Note: every value here is a machine-learned estimate of the named method's result; none was calculated or measured. Some random noise has been added.

The table lists the ML-HSE06 binding energy for one N atom in place of a host C atom and one O atom in place of a host C atom on neighbouring sites in diamond (remark: all defects neutral) as about 4.87 eV.
We report the ML-HSE06 complex binding energy (sum of the two neutral formation energies minus that of the neutral pair) for HfO2 (Pca21) with substitutional Pd on the Hf site sitting right next to La at a site normally held by Hf as 1.0 eV.
If you need the pair dissociation energy (energy needed to split the neutral pair into isolated neutral defects) for BeO containing interstitial Nb and the H_i defect as nearest neighbours, ML-HSE06 gives 1.86 eV.
With exchange and correlation described by ML-HSE06, the pair binding energy for a complex of one Ca atom in place of a host C atom and substitutional Au at nearest-neighbour separation in diamond (remark: all defects neutral) is 3.11 eV.
In the ML-HSE06 description of N at an interstitial site and the W interstitial on neighbouring sites in WS2 (P63/mmc), the pairing energy (isolated neutral defects minus neutral pair, positive if bound) is 2.2 eV.
Method: ML-HSE06; property: pair binding energy (neutral charge states, negative if unbound); structure: the nearest-neighbour pair of S on the O sublattice and a single Na interstitial in θ-Al2O3; value: -0.12 eV.
In ML-HSE06, the pairwise binding energy associated with an interstitial Na atom and an interstitial Na atom side by side in AlAs (remark: all defects neutral) is 0.78 eV.
According to ML-HSE06, the binding energy (drop in energy from two distant neutral defects to one neutral pair) for the first-neighbour pair formed by the Co_i defect and the As-on-O substitution in MgO equals 5.5 eV.
Q: What is the ML-HSE06 pairing energy (isolated neutral defects minus neutral pair, positive if bound) for a single O vacancy paired with a single Mn atom replacing Ti at nearest-neighbour distance in anatase TiO2? A: about 2.37 eV.
The neutral-pair binding energy for substitutional Ag on the Zn site adjacent to the V_Zn defect in ZnS (F-43m), according to ML-HSE06, is -0.2 eV.
